ML estimates for real and hypothetical materials:

- lithium nickel bromide (Li6NiBr8) (Fm-3m, No. 225): ML-r²SCAN+U+rVV10 m_e* 4.5 mₑ
- CaCo2O4 (I41/a): ML-r²SCAN+U m_e* 2.63 mₑ
- CsThSe2Cl (I-42m): ML-r²SCAN+rVV10 m_e* 1.25 mₑ
- Cs2BaTeS (Ibam, No. 72): ML-r²SCAN+rVV10 m_e* 0.40 mₑ